crystal  space group  theory  remark  result
Ga38As33  P31m, No. 157  ML-r²SCAN+rVV10  -  minimum Drude plasma frequency over polarization directions 0.89 eV
BaGe on InGaP2(001)  -  ML-r²SCAN with HSE06 band edges  this method failed a lab check  p-type barrier height 1.07 eV
YTaBeO5  P4/nmm, No. 129  ML-HSE06  -  estimated lowest direct bandgap 4.63 eV
Re2NaK3O9  P6_3/mmc, No. 194  ML-r2SCAN  -  in-plane (ab) electron effective mass 3.1 m0